Estimates, from a fitted model

Columns: ML-estimated room-temperature thermal conductivity [W/(m K)]; ML-estimated incompressibility [gigapascals]
Ca3GaP3 (calcium gallium phosphide): 2.5, 56
CdS3As: 1.1, 33.1
Cs2KIn0.98Ce0.02F6: 1.2, 34.4
Rb4NaNdCl8: 0.55, 18.0
Hf2O7Sm2 (Fd-3m): 1.9, 175
intermetallic HfPdPb: 4.5, 117
Tb2Er2Lu2Si6O21: 3.7, 159